A fitted model's guesses for materials that may not exist (not first-principles results):

ML-r2SCAN shifted to the HSE06 gap run on Ba3Tl3InAs6 [P-1] finished: photon energy at which the direct absorption coefficient reaches 1 μm⁻¹ = 0.8 eV
ML-r2SCAN+rVV10 shifted to the HSE06 gap run on C₅H₂CuN₅ [Pna2₁, No. 33] finished: photon energy at which the direct absorption coefficient reaches 1 μm⁻¹ = 3.0 eV
ML-r2SCAN shifted to the HSE06 gap run on Ag₂(NO₃)Br [Pnma, No. 62] finished: photon energy at which the direct absorption coefficient reaches 1 μm⁻¹ = 3.6 eV
ML-r2SCAN+rVV10 shifted to the HSE06 gap run on CH₃O₃ [P2₁/c, No. 14] finished: photon energy at which the direct absorption coefficient reaches 1 μm⁻¹ = 5.7 eV
ML-r2SCAN shifted to the HSE06 gap+SOC run on Rb₂U₃ZrS₁₂ [R-3m, No. 166] finished: photon energy at which the direct absorption coefficient reaches 1 μm⁻¹ = 1.7 eV
ML-r2SCAN shifted to the HSE06 gap run on Ba₄YWReO₁₂ [R3m, No. 160] finished: photon energy at which the direct absorption coefficient reaches 1 μm⁻¹ = 3.5 eV
ML-r2SCAN+rVV10 shifted to the HSE06 gap run on BaDy₂Te₄ [Cmcm, No. 63] finished: photon energy at which the direct absorption coefficient reaches 1 μm⁻¹ = 1.9 eV
ML-r2SCAN+U shifted to the HSE06 gap run on Ca₇Mn₅O₁₂ [P3m1, No. 156] finished: photon energy at which the direct absorption coefficient reaches 1 μm⁻¹ = 4.2 eV
ML-r2SCAN shifted to the HSE06 gap run on Pr5C2Cl9 [P-1] finished: photon energy at which the direct absorption coefficient reaches 1 μm⁻¹ = 2.4 eV
ML-r2SCAN+rVV10 shifted to the HSE06 gap run on Ac₅C₂Cl₉ [P2₁/c, No. 14] finished: photon energy at which the direct absorption coefficient reaches 1 μm⁻¹ = 2.8 eV
ML-r2SCAN+rVV10 shifted to the HSE06 gap run on BaMgSiSe₄ [P2₁/m, No. 11] finished: photon energy at which the direct absorption coefficient reaches 1 μm⁻¹ = 3.3 eV
ML-r2SCAN+U shifted to the HSE06 gap run on MgCoSi₄O₁₀ [P4/ncc, No. 130] finished: photon energy at which the direct absorption coefficient reaches 1 μm⁻¹ = 5.7 eV
ML-r2SCAN shifted to the HSE06 gap run on BaY₂Te₄ [Pnma, No. 62] finished: photon energy at which the direct absorption coefficient reaches 1 μm⁻¹ = 2.2 eV
ML-r2SCAN+rVV10 shifted to the HSE06 gap run on CuPuH₂Cl₈ [P-1, No. 2] finished: photon energy at which the direct absorption coefficient reaches 1 μm⁻¹ = 2.7 eV
ML-r2SCAN+rVV10 shifted to the HSE06 gap run on Rb₃AuI₂ [Immm, No. 71] finished: photon energy at which the direct absorption coefficient reaches 1 μm⁻¹ = 4.1 eV
ML-r2SCAN shifted to the HSE06 gap run on K₂C₆ON₈ [Fddd, No. 70] finished: photon energy at which the direct absorption coefficient reaches 1 μm⁻¹ = 4.6 eV
ML-r2SCAN shifted to the HSE06 gap run on CdZnSb₂O₇ [C2, No. 5] finished: photon energy at which the direct absorption coefficient reaches 1 μm⁻¹ = 3.2 eV
ML-r2SCAN+U+rVV10 shifted to the HSE06 gap run on Ga₃FeNi₂Cl₁₆ [P-43n, No. 218] finished: photon energy at which the direct absorption coefficient reaches 1 μm⁻¹ = 3.0 eV
ML-r2SCAN+rVV10 shifted to the HSE06 gap run on RbNa₂SbS₄ [I-42m, No. 121] finished: photon energy at which the direct absorption coefficient reaches 1 μm⁻¹ = 3.7 eV
ML-r2SCAN+U shifted to the HSE06 gap run on NbMoO5 [R-3m] finished: photon energy at which the direct absorption coefficient reaches 1 μm⁻¹ = 1.5 eV
ML-r2SCAN shifted to the HSE06 gap run on Al₄HgGe₂S₆ [I-4, No. 82] finished: photon energy at which the direct absorption coefficient reaches 1 μm⁻¹ = 2.2 eV
ML-r2SCAN shifted to the HSE06 gap run on Ag₂FeO₂ [C2/c, No. 15] finished: photon energy at which the direct absorption coefficient reaches 1 μm⁻¹ = 1.9 eV
ML-r2SCAN shifted to the HSE06 gap run on K₄ScF₇ [F-43m, No. 216] finished: photon energy at which the direct absorption coefficient reaches 1 μm⁻¹ = 8.6 eV
ML-r2SCAN+rVV10 shifted to the HSE06 gap run on rubidium hexaiodotellurate [P4/mnc, No. 128] finished: photon energy at which the direct absorption coefficient reaches 1 μm⁻¹ = 2.3 eV
ML-r2SCAN+U shifted to the HSE06 gap run on SrAc3MnCu4O13 [Pna21] finished: photon energy at which the direct absorption coefficient reaches 1 μm⁻¹ = 1.9 eV
ML-r2SCAN+U+rVV10 shifted to the HSE06 gap run on SrCa₂N₂ [Pbcn, No. 60] finished: photon energy at which the direct absorption coefficient reaches 1 μm⁻¹ = 2.6 eV
ML-r2SCAN+rVV10 shifted to the HSE06 gap run on Mg₁₀(CN₂)₉Cl₂ [P-3m1, No. 164] finished: photon energy at which the direct absorption coefficient reaches 1 μm⁻¹ = 5.6 eV
ML-r2SCAN+rVV10 shifted to the HSE06 gap run on CdS₂O₂N₂H₆I₂ [P-1, No. 2] finished: photon energy at which the direct absorption coefficient reaches 1 μm⁻¹ = 3.8 eV
ML-r2SCAN shifted to the HSE06 gap run on Ra(HF)(AsF6)2 [P61] finished: photon energy at which the direct absorption coefficient reaches 1 μm⁻¹ = 8.5 eV
ML-r2SCAN shifted to the HSE06 gap run on calcium sulfite [C2/m, No. 12] finished: photon energy at which the direct absorption coefficient reaches 1 μm⁻¹ = 6.1 eV
ML-r2SCAN+rVV10 shifted to the HSE06 gap run on Cs2MnZrS4 [P2/m] finished: photon energy at which the direct absorption coefficient reaches 1 μm⁻¹ = 1.8 eV
ML-r2SCAN+U shifted to the HSE06 gap run on Sr₃GaRuO₇ [I4mm, No. 107] finished: photon energy at which the direct absorption coefficient reaches 1 μm⁻¹ = 2.3 eV